# Estimates from a network trained on simulations for materials that may not exist (not simulated directly)

We ran ML-DFT-r2SCAN on Y3Ag2Ga3 (#164) and found that its free-carrier plasma frequency is 3.0 eV.
When Sr2AlBi2 (#36) is calculated with ML-r2SCAN+rVV10, the free-carrier plasma frequency is 2.3 eV.
When CaPt2Al2 (#129) is calculated with ML-DFT-r2SCAN, the free-carrier plasma frequency is 4.8 eV.
We ran ML-DFT-r2SCAN on Cd3OsN (#221) and found that its free-carrier plasma frequency is 4.7 eV.
When YAuSi3 (#2) is calculated with ML-DFT-r2SCAN, the free-carrier plasma frequency is 3.5 eV.
We ran ML-DFT-r2SCAN on NaAlSi (#129) and found that its free-carrier plasma frequency is 1.5 eV.
When MnNb6Al2Fe3 (#65) is calculated with ML-DFT-r2SCAN, the free-carrier plasma frequency is 2.8 eV.
When TaNbGe2As2 (#99) is calculated with ML-DFT-r2SCAN, the free-carrier plasma frequency is 2.5 eV.
We ran ML-DFT-r2SCAN on BaCu2Zn10 (#6) and found that its free-carrier plasma frequency is 4.7 eV.
We ran ML-DFT-r2SCAN on BaMg2SnGe (#8) and found that its free-carrier plasma frequency is 1.8 eV.
When Sc2CrGe (#139) is calculated with ML-DFT-r2SCAN, the free-carrier plasma frequency is 2.5 eV.
When Pu5Sc2Ti5N12 (#44) is calculated with ML-DFT-r2SCAN, the free-carrier plasma frequency is 1.4 eV.